Machine-learning estimates, not calculations

According to surrogate r2SCAN+rVV10, Pd (001) deposited on Ta-terminated tungsten carbide-structured TaN (0001) (remark: this method has passed no lab check, and failed one on pairs that react) has a work of separation of 5.9 J/m².